VN/AlN(0001) Schottky contact
functional: ML-r²SCAN with HSE06 band edges
remark: this method failed a lab check
electron injection barrier: 3.09 eV

Cu2SiO3 in Cc, monoclinic, (010) slab, from the bulk band edges
functional: ML-HSE06
valence band maximum below the vacuum level: 6.14 eV

Mo5Al22 in Fdd2, orthorhombic, neutral vacant Al site (Va_Al), Al-rich limit
functional: ML-r2SCAN
defect formation enthalpy ΔH_f: 1.67 eV

Sr0.43Ta0.28Si0.16Al0.13O1.645 glass
functional: an ML model of a learned potential
density: 5.07 g/cm3